Estimated by a model fitted to DFT

| Formula | Space group | System | Method | Remark | Result |
|---|---|---|---|---|---|
| hexagonal BN | - | defect pair of scandium at the boron position and the potassium interstitial | ML-predicted hybrid DFT (HSE06) | shallow levels aren't counted | acceptor level (-1/0) above E$_{v}$ 5.35 eV |
| Si-I | - | defect pair of bismuth on a lattice site and the cobalt interstitial | ML-predicted hybrid DFT (HSE06) | - | complex binding energy (n-type limit, E$_{F}$ = E$_{c}$, isolated defects minus complex) 0.24 eV |
| ZrN | Fm-3m | Ga migration by the vacancy mechanism, rock-salt, on N's site, paired with a vacancy of N | surrogate DFT (r2SCAN) | - | migration barrier 3.9 eV |
| cubic Y$_{2}$O$_{3}$ | - | defect pair of niobium at the yttrium position and tantalum at the yttrium position | surrogate hybrid DFT (HSE06) | - | complex binding energy (Nb$_{Y}$[0] + Ta$_{Y}$[+2] → (Nb$_{Y}$–Ta$_{Y}$)[+2], isolated defects minus complex) 0.31 eV |
| wurtzite GaN | P63mc | C on Ga's site next to Cu on Ga's site | ML-predicted hybrid DFT (HSE06) | - | complex binding energy (neutral defects, isolated defects minus complex) 3.6 eV |
| molybdenite (MoS$_{2}$) | No. 194 | defect pair of titanium at the molybdenum position and yttrium at the molybdenum position | ML-hybrid DFT (HSE06) | - | complex binding energy (neutral defects, isolated defects minus complex) 0.39 eV |
| wurtzite ZnO | No. 186 | defect pair of indium at the zinc position and niobium at the zinc position | estimated hybrid DFT (HSE06) | - | complex binding energy (In$_{Zn}$[+1] + Nb$_{Zn}$[+2] → (In$_{Zn}$–Nb$_{Zn}$)[+3], isolated defects minus complex) -0.84 eV |
| 4H-SiC | - | defect pair of arsenic at the carbon position and magnesium at the silicon position | estimated hybrid DFT (HSE06) | - | complex binding energy (As$_{C}$[+1] + Mg$_{Si}$[0] → (As$_{C}$–Mg$_{Si}$)[+1], isolated defects minus complex) 0.72 eV |
| monoclinic HfO2 | P21/c | La on Hf's site next to interstitial N | surrogate hybrid DFT (HSE06) | shallow levels aren't counted | transition level (-4/-2) above E$_{v}$ 3.92 eV |
| hexagonal La$_{2}$O$_{3}$ | - | defect pair of gallium at the lanthanum position and the carbon interstitial | ML-estimated hybrid DFT (HSE06) | - | complex binding energy (neutral defects, isolated defects minus complex) 1.22 eV |
| HfZrO4 | Pc | Li on Hf's site next to Ti on Hf's site, an ordered alloy | estimated hybrid DFT (HSE06) | - | complex binding energy (neutral defects, isolated defects minus complex) 0.36 eV |
| α-quartz SiO$_{2}$ | - | strontium hopping between interstitial positions, q=+2 | surrogate DFT (r2SCAN) | - | migration barrier 0.4 eV |
| bixbyite In$_{2}$O$_{3}$ | - | tungsten hopping between interstitial positions, q=+4 | estimated hybrid DFT (HSE06) | - | migration barrier 1.63 eV |
| monoclinic ZrO$_{2}$ | - | defect pair of barium at the zirconium position and lanthanum at the zirconium position | ML-estimated hybrid DFT (HSE06) | - | complex binding energy (neutral defects, isolated defects minus complex) 0.63 eV |
| α-Al$_{2}$O$_{3}$ | - | defect pair of magnesium at the aluminum position and selenium at the oxygen position | ML-hybrid DFT (HSE06) | shallow levels aren't counted | donor level (0/+1) above E$_{v}$ 1.86 eV |
| tetragonal rutile SnO$_{2}$ | - | defect pair of the lithium interstitial and the nitrogen interstitial | estimated hybrid DFT (HSE06) | - | complex binding energy (Li$_{i}$[+1] + N$_{i}$[0] → (Li$_{i}$–N$_{i}$)[+1], isolated defects minus complex) 0.42 eV |
| rhombohedral LaAlO$_{3}$ | No. 167 | defect pair of copper at the aluminum position and hafnium at the aluminum position | estimated hybrid DFT (HSE06) | - | complex binding energy (Cu$_{Al}$[-2] + Hf$_{Al}$[+1] → (Cu$_{Al}$–Hf$_{Al}$)[-1], isolated defects minus complex) 0.48 eV |
| zinc-blende ZnSe | F-43m | interstitial H next to interstitial K | estimated hybrid DFT (HSE06) | shallow levels aren't counted | transition level (0/+2) above E$_{v}$ 1.24 eV |
| zinc-blende CdTe | F-43m | Mo on Cd's site next to interstitial Cr | ML-estimated hybrid DFT (HSE06) | - | complex binding energy (Mo$_{Cd}$[+1] + Cr$_{i}$[+1] → (Mo$_{Cd}$–Cr$_{i}$)[+2], isolated defects minus complex) 0.11 eV |
| zinc-blende Si$_{0.5}$Ge$_{0.5}$ | No. 216 | defect pair of sulfur at the silicon position and a germanium vacancy, ordered alloy | estimated hybrid DFT (HSE06) | - | complex binding energy (neutral defects, isolated defects minus complex) 2.64 eV |
| zinc-blende GaP | - | sodium hopping between interstitial positions, q=+1 | ML-DFT (r2SCAN) | - | migration barrier 1.03 eV |
| wurtzite AlN | - | defect pair of arsenic at the nitrogen position and the vanadium interstitial | ML-estimated hybrid DFT (HSE06) | - | complex binding energy (As$_{N}$[0] + vanadium$_{i}$[+1] → (As$_{N}$–vanadium$_{i}$)[+1], isolated defects minus complex) 0.58 eV |
| 2H-WSe$_{2}$ | - | defect pair of titanium at the tungsten position and the chlorine interstitial | ML-hybrid DFT (HSE06) | - | complex binding energy (Ti$_{W}$[-1] + Cl$_{i}$[+1] → (Ti$_{W}$–Cl$_{i}$)[0], isolated defects minus complex) 1.07 eV |
| beta-Si$_{3}$N$_{4}$ | - | defect pair of niobium at the silicon position and tin at the silicon position | ML-hybrid DFT (HSE06) | - | complex binding energy (Nb$_{Si}$[-1] + Sn$_{Si}$[-2] → (Nb$_{Si}$–Sn$_{Si}$)[-3], isolated defects minus complex) -0.19 eV |